Task: estimate the ML-r2SCAN+rVV10 with HSE06 band edges result for a palladium(111)/scheelite-structured hafnium germanate (001) stack.
Answer: electron injection barrier 2.3 eV

Q: What does ML-r2SCAN+rVV10 with HSE06 band edges give for a CuPd(110)/Sr-terminated orthorhombic perovskite-structured strontium hafnate (010) stack?
A: The electron injection barrier is 3.0 eV.

Q: What does ML-r2SCAN+rVV10 with HSE06 band edges give for a vanadium(110)/rhombohedral perovskite-structured lanthanum aluminate (10−10) stack?
A: The electron injection barrier is 1.4 eV.

Task: estimate the ML-r2SCAN+rVV10 with HSE06 band edges result for a zinc(0001)/rock salt-structured lithium chloride (001) stack.
Answer: electron injection barrier 3.9 eV

Q: What does ML-r2SCAN+rVV10 with HSE06 band edges give for a silver(111)/rutile-structured tin dioxide (101) stack?
A: The electron injection barrier is -0.1 eV.

Q: What does ML-r2SCAN+rVV10 with HSE06 band edges give for a lead(111)/rutile-structured zinc fluoride (100) stack?
A: The electron injection barrier is 0.3 eV.

Task: estimate the ML-r2SCAN+rVV10 with HSE06 band edges result for a palladium(001)/B-type pentoxide-structured niobium pentoxide (111) stack.
Answer: electron injection barrier 0.9 eV

Task: estimate the ML-r2SCAN+rVV10 with HSE06 band edges result for a vanadium(110)/berlinite-structured gallium phosphate (01−12) stack.
Answer: electron injection barrier 2.3 eV

Q: What does ML-r2SCAN+rVV10 with HSE06 band edges give for a tantalum(110)/olivine-structured beryllium aluminate (100) stack?
A: The electron injection barrier is 4.3 eV.

Q: What does ML-r2SCAN+rVV10 with HSE06 band edges give for an iridium(111)/fluorite-structured strontium fluoride (110) stack?
A: The electron injection barrier is 4.8 eV.

Q: What does ML-r2SCAN+rVV10 with HSE06 band edges give for Ir(111) on LaGaO3(010) (orthorhombic perovskite structure)?
A: The electron injection barrier is 3.0 eV.

Task: estimate the ML-r2SCAN+rVV10 with HSE06 band edges result for a nickel(001)/fluorite-structured ceria(111) stack.
Answer: electron injection barrier 0.8 eV

Task: estimate the ML-r2SCAN+rVV10 with HSE06 band edges result for a cobalt(0001)/scheelite-structured calcium molybdate (112) stack.
Answer: electron injection barrier 0.7 eV

Q: What does ML-r2SCAN+rVV10 with HSE06 band edges give for a ruthenium(0001)/Ca-terminated orthorhombic perovskite-structured calcium zirconate (010) stack?
A: The electron injection barrier is 2.1 eV.

Q: What does ML-r2SCAN+rVV10 with HSE06 band edges give for a tungsten(110)/antifluorite-structured lithium oxide (111) stack?
A: The electron injection barrier is 5.0 eV.

Task: estimate the ML-r2SCAN+rVV10 with HSE06 band edges result for an iridium(001)/wurtzite-structured beryllium oxide (11−20) stack.
Answer: electron injection barrier 5.7 eV

Task: estimate the ML-r2SCAN+rVV10 with HSE06 band edges result for a thallium(0001)/Sn-terminated orthorhombic perovskite-structured calcium stannate (010) stack.
Answer: electron injection barrier 1.1 eV

Task: estimate the ML-r2SCAN+rVV10 with HSE06 band edges result for a palladium(111)/rock salt-structured scandium nitride (001) stack.
Answer: electron injection barrier 0.2 eV

Task: estimate the ML-r2SCAN+rVV10 with HSE06 band edges result for a platinum(111)/rhombohedral perovskite-structured lanthanum aluminate (10−14) stack.
Answer: electron injection barrier 2.4 eV

Task: estimate the ML-r2SCAN+rVV10 with HSE06 band edges result for a palladium(001)/X2 oxyorthosilicate-structured yttrium orthosilicate (001) stack.
Answer: electron injection barrier 3.9 eV

Q: What does ML-r2SCAN+rVV10 with HSE06 band edges give for a palladium(001)/Hf-terminated orthorhombic perovskite-structured strontium hafnate (101) stack?
A: The electron injection barrier is 3.2 eV.

Q: What does ML-r2SCAN+rVV10 with HSE06 band edges give for a copper(001)/spinel-structured magnesium gallate (001) stack?
A: The electron injection barrier is 1.4 eV.

Q: What does ML-r2SCAN+rVV10 with HSE06 band edges give for an yttrium(0001)/lithium niobate-structured lithium tantalate (10−10) stack?
A: The electron injection barrier is 0.6 eV.

Task: estimate the ML-r2SCAN+rVV10 with HSE06 band edges result for a nickel(111)/Mg-terminated cubic perovskite-structured potassium magnesium fluoride (001) stack.
Answer: electron injection barrier 4.7 eV

Q: What does ML-r2SCAN+rVV10 with HSE06 band edges give for a gold(001)/rock salt-structured potassium chloride (110) stack?
A: The electron injection barrier is 3.4 eV.

Q: What does ML-r2SCAN+rVV10 with HSE06 band edges give for a thallium(0001)/rock salt-structured potassium chloride (110) stack?
A: The electron injection barrier is 2.5 eV.

Q: What does ML-r2SCAN+rVV10 with HSE06 band edges give for an aluminum(111)/rock salt-structured calcium oxide (110) stack?
A: The electron injection barrier is 1.3 eV.

Task: estimate the ML-r2SCAN+rVV10 with HSE06 band edges result for a copper(111)/K-terminated cubic perovskite-structured potassium magnesium fluoride (001) stack.
Answer: electron injection barrier 5.8 eV

Task: estimate the ML-r2SCAN+rVV10 with HSE06 band edges result for Zn(0001) on La2SiO5(−101) (X1 oxyorthosilicate structure).
Answer: electron injection barrier 2.7 eV

Task: estimate the ML-r2SCAN+rVV10 with HSE06 band edges result for a Cu3Au(111)/zircon-structured hafnium silicate (100) stack.
Answer: electron injection barrier 2.8 eV

Task: estimate the ML-r2SCAN+rVV10 with HSE06 band edges result for a zinc(0001)/B-type pentoxide-structured niobium pentoxide (110) stack.
Answer: electron injection barrier 0.9 eV